Estimates, from a fitted model

For each compound: ML-estimated melting temperature [K]; ML-estimated modulus of rigidity [GPa]; ML-estimated Youngs modulus [gigapascals]; ML-estimated θ_D [K]; ML-estimated formation enthalpy [eV/atom]
SnBa2, 1337, 11, 27.8, 144, -0.68
Ca6FeAs2Br8, 1145, 16, 41.3, 218, -1.92
NaCAsO [R3m], 726, 9, 21.9, 223, -0.68
potassium calcium bromide [Pm-3m], 946, 10, 25.1, 179, -2.27
Pb2Bi2O7, 1281, 55, 140, 296, -1.11
AlTlTe2, 1146, 15, 36.2, 153, -0.52
CeLi8Se6, 1302, 23, 58, 302, -1.52
WCu2O2F4, 745, 16, 39.3, 218, -1.94
Sn3V5, 1624, 61, 152, 344, -0.18
Se2Te [P41212], 612, 13, 34.7, 158, -0.03
Ga2Mn2MgTeSe5, 1259, 18, 46.8, 218, -0.86
Rb2SBr6, 800, 7.7, 19.7, 140, -0.95
TaSiAu, 1786, 80, 216, 303, -0.31
Fe6Y, 1604, 60, 160, 382, -0.06
LaK3Cl6 [Fm-3m], 971, 7.9, 20.3, 192, -2.42
ScSr2, 1007, 9, 21.6, 178, 0.06
Ca4SeS3, 2489, 41, 96, 398, -2.44
V2Tl5Te3Se2, 896, 11, 29.7, 120, -0.42
LiCuP2H5C2O6, 700, 19, 49.4, 403, -1.33
CaCr2Bi10, 707, 14, 37.6, 121, -0.11
InNdSi3O9, 1858, 56, 150, 505, -3.07
F3OP, 300, 8, 19.2, 240, -2.68
Mg5Al3, 867, 23, 62, 405, -0.05
B3PS6 [C2], 658, 11, 27.3, 251, -0.44
SnTi4, 1725, 48, 128, 346, -0.30
TiGe3, 1213, 76, 184, 421, -0.34
Fe8Zr, 1668, 73, 189, 408, -0.09
Sr5Ge8, 1271, 28, 69, 265, -0.57
K4Rb3La3Cl16, 910, 8, 21.8, 188, -2.48
KPbN, 873, 19, 48.3, 197, -0.06
CNF [Pmmn], 185, 4.3, 10.4, 190, -0.32
AgRb2Sb, 852, 7.4, 19.4, 133, -0.41